| Crystal | Space group | Method | Remark | Result |
|---|---|---|---|---|
| Rb3PtO2 | P63/m | ML-r2SCAN+rVV10 shifted to the HSE06 gap | - | n∞ 1.91 |
| CuZn(110) coating on MgF2(100) | - | ML-r2SCAN+rVV10 | this method failed a lab check | wetting angle 146 degrees |
| NbS4 | C2/c | ML-r2SCAN+rVV10 | - | energy separation to the next conduction band 0.19 eV |
| Ti2NiAl3 | R-3m | ML-DFT (r2SCAN) | - | Young's modulus 248 GPa |